LiBaBiS3 [Pnma], Ba vacancy by ML-r²SCAN+rVV10 with HSE06 band edges (remark: further charges may be stable) -> ε(0/−1) − E_v 0.4 eV
LaSb5O12 [R-3m], N on O's site by ML-hybrid DFT (HSE06) (remark: further charges may be stable) -> ε(0/−1) − E_v 2.1 eV
tetragonal Al₂N₄SiSr [No. 121], Sr-on-Al antisite (Sr(Al)) by ML-hybrid DFT (HSE06) (remark: further charges may be stable) -> ε(0/−1) − E_v 0.9 eV
trigonal Ge₃IrO₈ [No. 154], O interstitial (Oᵢ) by ML-hybrid DFT (HSE06) (remark: further charges may be stable) -> ε(0/−1) − E_v 1.7 eV